According to ML-r²SCAN+rVV10 shifted to the HSE06 gap, Ce1 Cs3 Sb2 Se6 (C2/m) has a Abbe number of 10.9.